Machine-learning estimates, not calculations

According to ML-r²SCAN+rVV10, TiO2(110) (P4_2/mnm) with an Ag(100) (Fm-3m) overlayer (remark: this method failed a lab check: work of separation) has an interface separation energy of 0.82 J/m². At the ML-r²SCAN+rVV10 level, Fm-3m Rh(100) on P-4m2 InGaAs2(100) [zincblende (110)] (remark: this method failed a lab check: work of separation) shows an interface separation energy of 3.23 J/m². According to ML-r²SCAN+rVV10, NbN(100) (Fm-3m) with a ZrIr3(100) (Pm-3m) overlayer has an interface separation energy of 3.97 J/m². According to ML-r²SCAN+rVV10, Pd3Sn(111) (Pm-3m) with a Ca(110) (Fm-3m) overlayer has an interface separation energy of 2.2 J/m². According to ML-r²SCAN+rVV10, TiPtSn(100) (F-43m) with a TaN(100) (Fm-3m) overlayer (remark: this method failed a lab check: work of separation) has an interface separation energy of 1.99 J/m². According to ML-r²SCAN+rVV10, RuAl(110) deposited on B-terminated ScB2(0001) (remark: this method has passed no lab check, and failed one on pairs that react) has a work of interfacial separation per unit area of 5.12 J/m². According to ML-r²SCAN+rVV10, NdTe(100) (Fm-3m) with an YGe3(010) (Cmcm) overlayer has an interface separation energy of 1.57 J/m². At the ML-r²SCAN+rVV10 level, Ru2Si(010) (Pnma) with a Ta5Ge3(110) (I4/mcm) overlayer shows an interface separation energy of 4.88 J/m². At the ML-r²SCAN+rVV10 level, Fd-3m YPt2(110) on P-62m TaN(10-11) shows an interface separation energy of 3 J/m². According to ML-r²SCAN+rVV10, Ba4Ta2O9(0001) (P6_3/m) with a Cr3Si(111) (Pm-3n) overlayer (remark: this method failed a lab check: work of separation) has an interface separation energy of 0.95 J/m². According to ML-r²SCAN+rVV10, Y2BiO2(101) (I4/mmm) with a TaB2(10-11) (P6/mmm) overlayer has an interface separation energy of 1.35 J/m². At the ML-r²SCAN+rVV10 level, P4/nmm ZrSiS(001) on Imma BaPbO3(001) (remark: this method failed a lab check: work of separation) shows an interface separation energy of 1.52 J/m².